# Predictions of a model fitted to DFT (not simulated directly)

We ran ML-HSE06 hybrid DFT on monoclinic NbLa<sub>2</sub>KS<sub>6</sub> in P2<sub>1</sub>/c, monoclinic and found that its high-frequency relative permittivity is 6.85. We ran ML-HSE06 hybrid DFT on triclinic Cd<sub>3</sub>Al<sub>5</sub>FrSb<sub>4</sub>Te<sub>5</sub> in P1, triclinic and found that its high-frequency relative permittivity is 8.01. When orthorhombic TiHgFr<sub>2</sub>F<sub>6</sub> in Immm, orthorhombic is calculated with ML-r2SCAN+U and HSE06, the high-frequency relative permittivity is 2.62. When C10H16Li4N2O10 in P-1 is calculated with ML-r2SCAN meta-GGA, the r2SCAN electronic dielectric constant is 2.38. When orthorhombic CrScNiO<sub>4</sub> in Imma, orthorhombic is calculated with ML-HSE06 hybrid DFT, the high-frequency relative permittivity is 4.31. We ran ML-HSE06 hybrid DFT on tetragonal Pm<sub>2</sub>GeO<sub>5</sub> in P4<sub>2</sub>2<sub>1</sub>2, tetragonal and found that its high-frequency relative permittivity is 3.49. When triclinic Al<sub>4</sub>TiY<sub>4</sub>S<sub>11</sub>O<sub>2</sub> in P1, triclinic is calculated with ML-HSE06 hybrid DFT, the high-frequency relative permittivity is 5.48. We ran ML-r2SCAN meta-GGA on tetragonal InAl<sub>3</sub>DyBO<sub>9</sub> in P4<sub>1</sub>, tetragonal and found that its r2SCAN electronic dielectric constant is 3.49. When tetragonal ZrHf<sub>2</sub>SiO<sub>8</sub> in I-42m, tetragonal is calculated with ML-r2SCAN meta-GGA, the r2SCAN electronic dielectric constant is 4.48. We ran ML-HSE06 hybrid DFT on tetragonal Hg<sub>7</sub>Ga<sub>14</sub>Cs<sub>2</sub>Te<sub>28</sub>Se in I-4, tetragonal and found that its high-frequency relative permittivity is 8.5. We ran ML-HSEsol on monoclinic Tl<sub>4</sub>BaSe<sub>7</sub> in Pc, monoclinic and found that its high-frequency relative permittivity is 9.0. We ran ML-HSE06 hybrid DFT on triclinic Rb<sub>2</sub>Zn(SeO<sub>4</sub>)<sub>2</sub>·2H<sub>2</sub>O in P-1, triclinic and found that its high-frequency relative permittivity is 2.50. We ran ML-HSE06 hybrid DFT on monoclinic ordered Mg<sub>0.8</sub>Zn<sub>0.2</sub>O in C2/m, monoclinic and found that its high-frequency relative permittivity is 3.20. We ran ML-r2SCAN meta-GGA on BiMgGaS4 in Imma and found that its high-frequency relative permittivity is 7.74. When monoclinic C<sub>6</sub>H<sub>4</sub>Cl<sub>2</sub>O<sub>2</sub>S in P2<sub>1</sub>/c, monoclinic is calculated with ML-HSE06 hybrid DFT, the high-frequency relative permittivity is 2.91. We ran ML-HSE06 hybrid DFT on Mn1 S14 Si2 Y6 in P3, no. 143 and found that its high-frequency relative permittivity is 6.31. We ran ML-r2SCAN and r2SCAN+rVV10 on hexagonal NaAl<sub>2</sub>O<sub>6</sub>H<sub>6</sub>Cl in P6<sub>3</sub>/mcm, hexagonal and found that its high-frequency relative permittivity is 2.38. When orthorhombic Ga<sub>3</sub>PSe<sub>3</sub> in Pmn2<sub>1</sub>, orthorhombic is calculated with ML-r2SCAN meta-GGA, the r2SCAN electronic dielectric constant is 7.51. We ran ML-HSE06 hybrid DFT on triclinic hafnium tetrafluoride in P1, triclinic and found that its high-frequency relative permittivity is 2.49. When orthorhombic dicalcium silicate in Pnma, orthorhombic is calculated with ML-r2SCAN meta-GGA, the r2SCAN electronic dielectric constant is 2.82. When monoclinic SmLiO<sub>2</sub> in P2<sub>1</sub>/c, monoclinic is calculated with ML-r2SCAN meta-GGA, the r2SCAN electronic dielectric constant is 3.98. When rhombohedral ordered Ba<sub>3.5</sub>Sr<sub>0.5</sub>Pb<sub>3</sub>TiO<sub>12</sub> in R32, rhombohedral is calculated with ML-r2SCAN meta-GGA, the r2SCAN electronic dielectric constant is 5.59. We ran ML-HSE06 hybrid DFT on tetragonal barium manganese fluoride in I4<sub>1</sub>/a, tetragonal and found that its high-frequency relative permittivity is 2.21. When rhombohedral indium(III) bromide in R-3, rhombohedral is calculated with ML-r2SCAN and r2SCAN+rVV10, the high-frequency relative permittivity is 3.92. When monoclinic IrAl<sub>8</sub>In<sub>6</sub>TlO<sub>24</sub> in P2/m, monoclinic is calculated with ML-HSE06 hybrid DFT, the high-frequency relative permittivity is 3.82. When Zn2SiO5 in Fddd is calculated with ML-HSE06 hybrid DFT, the high-frequency relative permittivity is 2.66. When orthorhombic Al<sub>2</sub>Se<sub>5</sub> in Pnnm, orthorhombic is calculated with ML-r2SCANh, the high-frequency relative permittivity is 7.01. When orthorhombic ordered In<sub>0.5</sub>Ga<sub>0.5</sub>S in Pmn2<sub>1</sub>, orthorhombic is calculated with ML-r2SCANh, the high-frequency relative permittivity is 6.69. When YGaO3 in P63cm is calculated with ML-r2SCAN meta-GGA, the r2SCAN electronic dielectric constant is 3.85. We ran ML-HSE06 hybrid DFT on rhombohedral Cr<sub>3</sub>AlMn<sub>2</sub>S<sub>8</sub> in R-3m, rhombohedral and found that its high-frequency relative permittivity is 6.87. We ran ML-HSE06 hybrid DFT on orthorhombic ordered Ba<sub>0.5</sub>Ca<sub>0.5</sub>F<sub>2</sub> in Pnma, orthorhombic and found that its high-frequency relative permittivity is 2.26. When trigonal Ba<sub>2</sub>TeRhO<sub>7</sub> in P312, trigonal is calculated with ML-HSE06 hybrid DFT, the high-frequency relative permittivity is 4.02.